The ML-estimated transverse sound velocity of B4Ru3 takes the value 4.6 km/s.